Estimated by a model fitted to DFT

With ML-predicted r²SCAN+rVV10, we obtain for Pm-3m LaZn(100) on Im-3m K(110) a work of separation of 0.73 J/m2.

Calculations on HfTe2(0001) deposited on GaAs(111)A with ML-predicted r²SCAN+rVV10 (remark: this method failed a lab check: work of separation) yield a work of separation of 0.49 J/m2.

With ML-predicted r²SCAN+rVV10, we obtain for CuAu3(100) deposited on V8N(100) a work of separation of 4.18 J/m2.

Calculations on I4/m Ti4O5(101) on I4/mmm WSi2(110) with ML-predicted r²SCAN+rVV10 yield a work of separation of 3.46 J/m2.

Calculations on TaSb2(001) deposited on monoclinic MoO2(10-1) with ML-predicted r²SCAN+rVV10 yield a work of separation of 2.31 J/m2.

With ML-predicted r²SCAN+rVV10, we obtain for Be(0001) deposited on CuInO2(01-12) (remark: this method failed a lab check: work of separation) a work of separation of 1.68 J/m2.

Calculations on P6222 NbSi2(10-10) on P4/mmm CoPt(100) with ML-predicted r²SCAN+rVV10 yield a work of separation of 5.2 J/m2.

Calculations on ZrSi2(010) deposited on RbAlF4(001) with ML-predicted r²SCAN+rVV10 (remark: this method failed a lab check: work of separation) yield a work of separation of 0.25 J/m2.